Properties predicted by machine learning for possibly hypothetical materials (not first-principles results).

Within ML-r2SCAN with HSE06 band edges, a Cu-for-In substitution in In2BaO4 in P21/m (remark: further charges may be stable) is found to have an acceptor ionization energy (0/−1) of 2.28 eV.
Within ML-r2SCAN meta-GGA, amorphous SiO2/HfO2 with an oxide layer of Sm (remark: a learned potential made the glass; this method failed a lab check; the HfO2 is largely crystalline) is found to have a Vth change of -0.492 V.